These calculated values have been blurred a little, so none is exact.

The table lists the approximate HSE06 + SOC conduction-band offset (MgS0.5625Se0.4375 minus GaP0.8125Sb0.1875) for GaP0.8125Sb0.1875/MgS0.5625Se0.4375 on GaAs(110) (remark: this method failed a lab check: barrier for electrons) as 0.23 eV.
Approximate r²SCAN | Zn in hcp Co at 400 K | free energy of grain boundary segregation | about 0.0 eV
If you need the (+/0) thermodynamic transition level above the valence band edge for B on Ga's site next to In on Ga's site in wurtzite GaN (P63mc), approximate HSE gives about 0.2 eV.
In the case of the V_P–H_i center in gallium phosphide (remark: v_P–H_i can rearrange into a lower defect), the (0/−) thermodynamic transition level below the conduction band edge from approximate HSE is 0.50 eV.
Evaluating the electron SBH shift for S for Si in the film (site 12, with 7 Ti as neighbours) at a contact of amorphous Ti0.50Si0.50 on Si, sample 13 with approximate r2SCAN (VASP, relaxed) gives about -0.06 eV.
Using approximate HSE, we find that the pairing energy for Ta_Sn[+] + H_i[+] → (Ta_Sn–H_i)[2+] (isolated defects minus complex) for the Ta_Sn–H_i center in tetragonal rutile tin dioxide is about -0.30 eV.
The approximate HSE prediction for the pairing energy for neutral pair from neutral constituents (isolated defects minus complex) of the Mg_Sc–N_O center in cubic scandium oxide is 1.61 eV.
In this work, the pairing energy for p-type limit, EF = Ev (isolated defects minus complex) for the Ga_Al–O_i center in corundum (alumina) (remark: the host may rearrange around Ga_Al–O_i(+2); the host may rearrange around O_i(+2)) at the approximate HSE level is about 0.0 eV.
The entry for Al on Ge's site next to F on O's site in rutile GeO2 (P42/mnm) records the approximate r²SCAN minimum computed energy of the pair at 3.35 Å relative to the pair at its shortest separation (total charge 0) as 0.3 eV.
Using approximate r2SCAN (VASP, relaxed, spin orbit: False), we find that the segregation energy with respect to a bulk site for In_Si in the film at the a-Ti0.50Si0.50/Si interface (sample 16, site 1, neighbors: 4 Ti, 2 Si) is -1.66 eV.
[approximate PBE0] The pairing energy for C_Si[0] + V_Si[2−] → (C_Si–V_Si)[2−] (isolated defects minus complex) for the C_Si–V_Si center in β-silicon nitride (remark: the host may rearrange around C_Si–v_Si(-2); C_Si–v_Si can rearrange into a lower defect; v_Si can rearrange into a lower defect) is 1.3 eV.
For a system consisting of the F_O–V_O center in anatase (titanium dioxide), the approximate r²SCAN minimum computed energy of the pair at 3.73 Å relative to the pair at its shortest separation (total charge +3) is about 0.1 eV.
Note that the approximate r²SCAN segregation energy at the most favorable site for Ge solute in hcp Co at 550 K is -0.30 eV.
For the C_O–La_Al center in sapphire (alumina), the approximate HSE pairing energy for EF = Ev + Eg/2 (isolated defects minus complex) is about 0.31 eV.
According to approximate HSE06 + SOC, the segregation energy with respect to a bulk site for As substituting for Si in atomic layer 1 (site 1, coordinated by 1 Ti, 1 Ge and 2 Si) in sample 3 of an amorphous Ti0.50(Si,Ge)0.50 contact on Si0.5Ge0.5 equals about -1.4 eV.
